Machine-learning estimates, not calculations

ML-predicted HSE06 predicts that tungsten-site germanium neighboring tungsten-site zirconium in 2H-tungsten disulphide has a binding energy E_b (positive = bound) for neutral defects of 0.12 eV.
ML-estimated r²SCAN predicts that vacancy-mediated arsenic diffusion on the oxygen sublattice in wurtzite beryllia (q = +3) has a migration barrier of 3.01 eV.
ML-HSE06 gives Au on Si's site next to Mg on Si's site in 4H-SiC [P63mc] (remark: shallow levels aren't counted) a trap depth E_c − E_t (-/2-) of 1.91 eV.
surrogate HSE06 gives a vacancy of N next to a vacancy of N in wurtzite AlN [P63mc] a binding energy E_b (positive = bound) for V_N (q = -1) + V_N (q = -1) → (V_N–V_N) (q = -2) of 0.97 eV.
ML-estimated HSE06 predicts that gallium-site carbon neighboring gallium-site lutetium in GaN (gallium(III) nitride) has a binding energy E_b (positive = bound) for C_Ga (q = +2) + Lu_Ga (q = 0) → (C_Ga–Lu_Ga) (q = +2) of 0.74 eV.
ML-HSE06 gives F on O's site next to Li on Al's site in alpha-Al2O3 [R-3c] (remark: shallow levels aren't counted) a trap level E_t − E_v (2+/+) of 0.31 eV.
ML-predicted r²SCAN gives As migration by the interstitial mechanism in TiO2 [P42/mnm] (rutile, charge +3) a migration barrier of 1.41 eV.
ML-predicted HSE06 predicts that zinc-site sodium neighboring a nitrogen interstitial in sphalerite (zinc(II) sulfide) has a binding energy E_b (positive = bound) for p-type limit, E_F = E_v of 1.41 eV.